Estimates for ideal, clean interfaces

{"compound": "Co₂B(110) on top of TaB₂(0001)", "method": "ML-r²SCAN+rVV10", "work of separation [J/m²]": 5.4}
{"compound": "Ag(111)–PtSi(111) interface", "method": "ML-r²SCAN+rVV10", "remark": "this method has passed no lab check, and failed one on pairs that react", "work of separation [J/m²]": 2.1}
{"compound": "BaZrO₃(110) on top of NdScO₃(001)", "method": "ML-r²SCAN+rVV10", "work of separation [J/m²]": 3}
{"compound": "P-6m2 MoC(10-10) on Pm-3m SrZrO3(100)", "method": "ML-r²SCAN+rVV10", "remark": "this method failed a lab check: work of separation", "work of separation [J/m²]": 1}
{"compound": "SrMg(100) on top of cubic CdS(100)", "method": "ML-r²SCAN+rVV10", "remark": "this method failed a lab check: work of separation", "work of separation [J/m²]": 2.5}
{"compound": "cubic PbTiO₃(110) on top of MgAl₂C₂(101̄1)", "method": "ML-r²SCAN+rVV10", "work of separation [J/m²]": 1.8}
{"compound": "Mo(110) on W5Si3(101) (W5Si3 structure)", "method": "ML-r²SCAN+rVV10", "remark": "this method has passed no lab check, and failed one on pairs that react", "work of separation [J/m²]": 4.8}
{"compound": "Pm-3m Ti3AlN(110) on P4mm BaTiO3(100)", "method": "ML-r²SCAN+rVV10", "remark": "this method failed a lab check: work of separation", "work of separation [J/m²]": 3.6}
{"compound": "Fd-3m ZnGa2O4(111) on Pm-3m CsBr(110)", "method": "ML-r²SCAN+rVV10", "work of separation [J/m²]": 1}
{"compound": "Ni₃N(112̄1) on top of Nb₂₁S₈(110)", "method": "ML-r²SCAN+rVV10", "work of separation [J/m²]": 4.5}
{"compound": "Mg(0001) on top of RbGeI₃(110)", "method": "ML-r²SCAN+rVV10", "remark": "this method failed a lab check: work of separation", "work of separation [J/m²]": 0.4}
{"compound": "BaO₂(001) on top of NiFe₂O₄(100) [spinel (110)]", "method": "ML-r²SCAN+rVV10", "work of separation [J/m²]": 0.7}